Surrogate-model predictions

- Pm-3m TiRu(100) on Pm-3m TbHg(110): ML-estimated r2SCAN+rVV10 work of separation 3.4 J/m²
- MoC(10-10)/BaPd(010) interface: ML-estimated r2SCAN+rVV10 work of separation 1.8 J/m²
- Pm-3m ThRh3(110) on Fd-3m Ge(110): ML-estimated r2SCAN+rVV10 (remark: this method failed a lab check: work of separation) work of separation 4.3 J/m²
- Ta2C(01-11)/Li2O(111) interface: ML-estimated r2SCAN+rVV10 (remark: this method failed a lab check: work of separation) work of separation 1.3 J/m²
- Ta2Se(001)/Li3Sb(100) interface: ML-estimated r2SCAN+rVV10 (remark: this method failed a lab check: work of separation) work of separation 0.6 J/m²
- Ti(0001)/Si(100) interface: ML-estimated r2SCAN+rVV10 (remark: this method failed a lab check: work of separation) work of separation 3.7 J/m²
- cubic CdSe(110)/SrBi2O4(100) interface: ML-estimated r2SCAN+rVV10 work of separation 0.4 J/m²
- ZrTe(11-20)/Th(111) interface: ML-estimated r2SCAN+rVV10 work of separation 2 J/m²